{"compound": "HfNbAl", "space_group": "Imma", "method": "ML-DFT (r2SCAN)", "bulk modulus [GPa]": 138}